Please note that all values here are machine-learned estimates of the indicated method's results, not actual calculations or measurements. Some random noise has been added.

The surrogate r2SCAN+rVV10 data give the work of separation for LiTaO3(10-10) (lithium niobate structure) covered first with an amount of O equivalent to 1/4 ML and then with Au(001) (remark: this method failed a lab check: a work of adhesion's change between two substrates) as about 1.3 J/m2.
Within surrogate r2SCAN+rVV10, the relaxed interfacial work of separation for the Al3Sc(111)/HfSi(210) (FeB structure) junction incorporating 1.3e15 atoms/cm² of Zr (remark: this method has passed no lab check, and failed one on pairs that react) comes to 2.84 J/m².
The relaxed interfacial work of separation obtained with surrogate r2SCAN for Cr(110) bonded to TaN(110) (rock salt structure) with 0.92 ML of Cl in between (remark: not checked against measurements) is 2.4 J/m².
For a single H interstitial at the interface that Si(111) forms with PdGe (remark: an idealized interface), the solute segregation energy (energy with the dopant at its preferred interface site less that with it in the semiconductor) at the surrogate r2SCAN level of theory is -0.6 eV.
Our surrogate r2SCAN estimate of the dopant segregation energy (positive if the dopant prefers the semiconductor interior to every interface site) for Sb occupying one Si site at the interface of In on Si(110) (remark: an idealized interface) is about -1.0 eV.
In the surrogate r2SCAN+rVV10 description of Li(110) on Mo2C(111) (ζ-Fe2N structure) with 6.1e14 H atoms per square centimetre where the two meet (remark: this method has passed no lab check, and failed one on pairs that react), the relaxed interfacial work of separation is 2.7 J/m2.
For the segregation energy per atom (most stable interface position minus a position inside the semiconductor) of Mg on the Si sublattice at the buried interface of Y3Si5 (AlB2 type with ordered vacancies)-covered SiGe(001) (remark: an idealized interface), surrogate r2SCAN yields about -1.8 eV.
Estimated binding energy for MoS2 (P63/mmc) containing the vanadium-on-Mo substitution and P occupying one S site as nearest neighbours (remark: all defects neutral) (surrogate HSE06): about -0.1 eV.
Here the relaxed work of separation (impurity left on the energetically preferred surface) for the Ir(111)/Sr-ended orthorhombic perovskite-type SrHfO3(010) interface with 5.0 atoms of F per square nanometre (remark: this method failed a lab check: a work of adhesion's change between two substrates) is given by surrogate r2SCAN+rVV10 as about 1.3 J/m2.
Question: For an interface holding Mg impurities at 9.2e14 cm⁻² between Cr(110) and Pb-ended PbTiO3(100) (tetragonal perovskite structure) (remark: not checked against measurements), what is the relaxed work of separation (cost per unit area of detaching the film, with the impurity on the more favourable face) in surrogate r2SCAN? Answer: 1.54 J/m².
Next is one N atom in an interstitial position at the interface of Ge(110) with an overlayer of Ru (remark: an idealized interface), where surrogate r2SCAN puts the best-site segregation energy at -1.44 eV.
The energy of segregation (dopant at the optimal interface site minus dopant in the semiconductor) that surrogate r2SCAN assigns to substitutional Se at the V3Pt/Si(111) interface (remark: an idealized interface) is -1.2 eV.
Surrogate HSE06 | one Se atom in place of a host As atom paired with the W interstitial at nearest-neighbour distance in zinc-blende AlAs | binding energy (energy released when two neutral defects form a neutral pair) | 0.5 eV
Entry for Hf at an interstitial site with Mn at an interstitial site as its nearest neighbour in SiGe (F-43m): surrogate HSE06 neutral complex binding energy = 1.2 eV.
The surrogate HSE06 number for the defect binding energy (pair and separate parts all uncharged, positive means bound) of a single B atom replacing Si next to the Cr-on-Ge substitution in SiGe, ordered as zinc blende (the real alloy is random) is 0.6 eV.
Density functional theory with surrogate HSE06 puts the binding energy (drop in energy from two distant neutral defects to one neutral pair) for Ca at a site normally held by Mo next to the Cu adatom in monolayer MoS2 at about 2.3 eV.
When one Cu atom in an interstitial position and the Br_O substitutional defect side by side in wurtzite ZnO is treated with surrogate HSE06, the association energy (energy released on pairing, with all species neutral) is -0.5 eV.
The predicted interfacial work of separation (both surfaces relaxed, impurity retained by the one that binds it more strongly) for the Co(0001)/Al-ended 211 MAX-type V2AlC(0001) interface after the addition of O at a dose of 8.0e14 cm^-2 (remark: this method has passed no lab check, and failed one on pairs that react), using surrogate r2SCAN+rVV10, is 1.86 J/m2.
